Surrogate-model predictions

{"compound": "film of CrB-type TaB (010) on WC-type ZrTe (11-20)", "method": "estimated r2SCAN+rVV10", "work of separation (WoS) [J/m2]": 3.16}
{"compound": "film of cubic SrHg (111) on β′-TaRu (101)", "method": "estimated r2SCAN+rVV10", "work of separation (WoS) [J/m2]": 2.15}
{"compound": "film of trirutile Bi2MgO6 (100) on scheelite-type SrZnF4 (101)", "method": "estimated r2SCAN+rVV10", "work of separation (WoS) [J/m2]": 1.02}
{"compound": "P63/mmc Co(0001) on C2/c YNbO4(010)", "method": "estimated r2SCAN+rVV10", "remark": "this method failed a lab check: work of separation", "work of separation (WoS) [J/m2]": 0.93}
{"compound": "Cmcm HfGe2(010) on R-3c LaCuO3(10-14)", "method": "estimated r2SCAN+rVV10", "work of separation (WoS) [J/m2]": 4.01}
{"compound": "Fm-3m Yb(111) on P63/mcm Ti5Si3(0001)", "method": "estimated r2SCAN+rVV10", "work of separation (WoS) [J/m2]": 2.2}
{"compound": "film of cubic MgAl2O4 (111) on rhombohedral InF3 (01-12)", "method": "estimated r2SCAN+rVV10", "work of separation (WoS) [J/m2]": 1.62}
{"compound": "film of wurtzite-stannite Cu2ZnSiS4 (010) on tetragonal Cs2HgO2 (001)", "method": "estimated r2SCAN+rVV10", "work of separation (WoS) [J/m2]": 0.24}
{"compound": "film of marcasite-type CuSe2 (010) on cubic KCl (100)", "method": "estimated r2SCAN+rVV10", "remark": "this method failed a lab check: work of separation", "work of separation (WoS) [J/m2]": 0.22}
{"compound": "film of cubic Lu2Ti2O7 (100) on orthorhombic ScAlN2 (010) [wurtzite (10-10)]", "method": "estimated r2SCAN+rVV10", "work of separation (WoS) [J/m2]": 1.54}
{"compound": "film of orthorhombic perovskite SrRuO3 (100) on tetragonal Sn (100)", "method": "estimated r2SCAN+rVV10", "work of separation (WoS) [J/m2]": 1.45}
{"compound": "interface between Rh (001) and OsO2 (110) (rutile structure)", "method": "estimated r2SCAN+rVV10", "remark": "this method has passed no lab check, and failed one on pairs that react", "interfacial cleavage energy [J/m2]": 2.64}
{"compound": "film of orthorhombic PdGe (101) on monoclinic CaTiSiO5 (100)", "method": "estimated r2SCAN+rVV10", "remark": "this method failed a lab check: work of separation", "work of separation (WoS) [J/m2]": 0.77}
{"compound": "film of cubic V3Sn (100) on hexagonal Hf2S (0001)", "method": "estimated r2SCAN+rVV10", "work of separation (WoS) [J/m2]": 3.69}
{"compound": "film of cubic ScSe (100) on orthorhombic HfSi2 (010)", "method": "estimated r2SCAN+rVV10", "work of separation (WoS) [J/m2]": 1.88}
{"compound": "P2/c GdTaO4(010) on Cmc21 ZrGeTe4(010)", "method": "estimated r2SCAN+rVV10", "work of separation (WoS) [J/m2]": 0.25}